All values below are estimates from a machine-learned model of what the named method would give, not calculations or measurements. Some random noise has been added.

The predicted pair binding strength (energy by which the neutral pair lies below its separate neutral constituents) for an interstitial Au atom paired with one Hf atom in place of a host Ge atom at nearest-neighbour distance in SiGe, using ML-predicted HSE06, is about 3.0 eV.
In the case of the Ru(0001)/baryte-type BaSO4(100) interface after the addition of a sheet density of 1.0e15 Si atoms per cm² (remark: this method failed a lab check: a work of adhesion's change between two substrates), the relaxed adhesion energy (work per area to split the interface, minimized over which surface keeps the impurity) from ML-predicted r2SCAN+rVV10 is 0.6 J/m².
Note on a single vanadium interstitial held at a vacancy with four Sb on neighbouring lattice sites in Ge (remark: all defects neutral): stepwise interstitial binding energy with ML-predicted HSE06 is 1.45 eV.
The table lists the ML-predicted r2SCAN+rVV10 relaxed separation energy per unit area for W-ended WC(0001) (tungsten carbide structure) coated with Sn(100), with H impurities at 3.4e14 cm⁻² at the boundary (remark: this method has passed no lab check, and failed one on pairs that react) as 2.75 J/m2.
The value we adopt for the ML-predicted r2SCAN interfacial work of separation (both surfaces relaxed, impurity retained by the one that binds it more strongly) of an interface holding 2.7e14 B atoms per square centimetre between Cr(110) and MgO(110) (rock salt structure) (remark: not checked against measurements) is 2.3 J/m².
Q: What is the ML-predicted HSE06 pairwise binding energy for fluorite CaF2 with H at an interstitial site sitting right next to P occupying one F site (remark: all defects neutral)? A: about 5.2 eV.
The work of separation (relaxed separated slabs minus the joined interface, per unit area, with the impurity on its preferred side) obtained with ML-predicted r2SCAN+rVV10 for the Ti(0001)/HfC(001) (rock salt structure) boundary decorated with an amount of C equivalent to 0.20 ML (remark: this method has passed no lab check, and failed one on pairs that react) is about 3.5 J/m2.
The ML-predicted HSE06 value of the complex binding energy (sum of the two neutral formation energies minus that of the neutral pair) for ZrO2 in which an empty Zr lattice site has captured the Li_i defect is about 5.6 eV.
System: an interface holding C at an areal density of 9.3 nm^-2 between CuAu(101) and 4H-type SiC(11-20) (remark: this method failed its lab check); functional: ML-predicted r2SCAN+rVV10; relaxed work of separation (impurity left on the energetically preferred surface): 1.3 J/m².
In the case of the Na_Si substitutional defect and S at an interstitial site on neighbouring sites in Si, the pair stabilization energy (energy saved by combining two neutral defects into a neutral complex) from ML-predicted HSE06 is about 2.9 eV.
If ML-predicted HSE06 is used for S on a host lattice site as a nearest neighbour of Se on the Ge sublattice in Ge (Fd-3m) (remark: all defects neutral), the resulting binding energy is about 1.77 eV.
With the ML-predicted r2SCAN functional, the interfacial segregation energy for substitutional S on the Si site placed at the V-on-Si(110) interface (remark: an idealized interface) works out to -2.4 eV.
Within ML-predicted r2SCAN, the segregation energy for interstitial Al where TaB2 meets SiGe(110) (remark: an idealized interface) comes to -2.46 eV.
